Estimated by a model fitted to DFT

Within surrogate r2SCAN, the interstitial N atom with charge -3 in HfO2 (polar orthorhombic) is found to have a migration barrier of 1.29 eV.